Machine-learning estimates, not calculations

ML-estimated r2SCAN+rVV10 run on P2₁/m HfSe₃ (001)/I4/mcm Ba₃SiO₅ (110) finished: work of separation per unit area = 0.4 J/m^2
ML-estimated r2SCAN+rVV10 run on P-3m1 Ni2In3(10-10) on Fm-3m TiN(100) finished: work of separation per unit area = 1.4 J/m^2
ML-estimated r2SCAN+rVV10 run on Pnma NiSi (001)/P3̄m1 SrZn₂P₂ (101̄1) (remark: this method failed a lab check: work of separation) finished: work of separation per unit area = 1.4 J/m^2
ML-estimated r2SCAN+rVV10 run on F4̄3m CdS (100)/Pnma Sb₂Se₃ (101) finished: work of separation per unit area = 0.3 J/m^2
ML-estimated r2SCAN+rVV10 run on F4̄3m AlAs (111)A/R3̄m Ba₂NF (0001) finished: work of separation per unit area = 1.3 J/m^2
ML-estimated r2SCAN+rVV10 run on I4/mmm ZrH2(101) on P2/c GdTaO4(001) (remark: this method failed a lab check: work of separation) finished: work of separation per unit area = 1.4 J/m^2
ML-estimated r2SCAN+rVV10 run on I4/mmm Ba₄Sb₂O (001)/Cmc2₁ Bi₂SiO₅ (100) finished: work of separation per unit area = 1.5 J/m^2
ML-estimated r2SCAN+rVV10 run on P6₃/mmc Mg (0001)/F4̄3m NiMnSb (111) finished: work of separation per unit area = 2 J/m^2
ML-estimated r2SCAN+rVV10 run on Pm3̄m NbIr₃ (100)/Pnma SnS (100) (remark: this method failed a lab check: work of separation) finished: work of separation per unit area = 2.2 J/m^2
ML-estimated r2SCAN+rVV10 run on Fm3̄m Ag (100)/I4/mcm Ta₂B (101) finished: work of separation per unit area = 2.9 J/m^2
ML-estimated r2SCAN+rVV10 run on Ag (001) on YB-terminated YB₂ (112̄1) (remark: this method has passed no lab check, and failed one on pairs that react) finished: interface separation energy = 1.9 J/m^2
ML-estimated r2SCAN+rVV10 run on Cmcm ScGe₂ (021)/F4̄3m AlAs (110) (remark: this method failed a lab check: work of separation) finished: work of separation per unit area = 1.4 J/m^2
ML-estimated r2SCAN+rVV10 run on V (110) on CeO₂ (111) (remark: this method failed a lab check: a work of adhesion's change between two substrates) finished: interface separation energy = 3.5 J/m^2
ML-estimated r2SCAN+rVV10 run on I4/mmm Pt₂Si (112)/P4̄m2 InGaP₂ (001) [zincblende (100)] (remark: this method failed a lab check: work of separation) finished: work of separation per unit area = 1.7 J/m^2
ML-estimated r2SCAN+rVV10 run on Pm3̄m YbIn (111)/F4̄3m SiC (111)B (remark: this method failed a lab check: work of separation) finished: work of separation per unit area = 2.8 J/m^2
ML-estimated r2SCAN+rVV10 run on Pm3̄m YPt₃ (100)/I4/mmm Hf₃Te₂ (001) finished: work of separation per unit area = 1.4 J/m^2